Values estimated by a neural network for materials that may not exist (not calculations):

GaTiSbO6 in Imm2; ML-r²SCAN+rVV10; effective mass of electrons: 1.05 m_0
Hf2PdPbO8 in Pm-3m, cubic; ML-DFT-r2SCAN; effective mass of electrons: 0.60 m_0
Mg3Mn2Cd3S8 in C2/c, monoclinic; ML-DFT-r2SCAN; effective mass of electrons: 0.29 m_0
KCoF4 in C2/c, monoclinic; ML-DFT-r2SCAN; effective mass of electrons: 27.3 m_0
CsRbBa2Sb2 in P4mm, tetragonal; ML-r²SCAN+rVV10; effective mass of electrons: 0.36 m_0
Mn2OCl4 in Cc; ML-r²SCAN+rVV10; effective mass of electrons: 3.5 m_0
C10H22N4S2 in P21/c; ML-r²SCAN+rVV10; effective mass of electrons: 4.0 m_0
Li2ZnO2 in P63/mmc, hexagonal; ML-r²SCAN+rVV10; effective mass of electrons: 0.40 m_0